Q: What does ML-r²SCAN+rVV10 with HSE06 band edges give for the rock salt-type LiF (110)/Fe (110) interface?
A: The Schottky barrier to the conduction band is 5.52 eV.

Task: estimate the ML-r²SCAN+rVV10 with HSE06 band edges result for the SiO<sub>2</sub> (101) (α-cristobalite type)/Ag (111) interface.
Answer: Schottky barrier to the conduction band 3.64 eV

Task: estimate the ML-r²SCAN+rVV10 with HSE06 band edges result for CuZn(110) on NaCl(110) (rock salt structure).
Answer: Schottky barrier to the conduction band 2.98 eV

Q: What does ML-r²SCAN+rVV10 with HSE06 band edges give for the fluorite-type BaF<sub>2</sub> (111)/Co (0001) interface?
A: The Schottky barrier to the conduction band is 3.29 eV.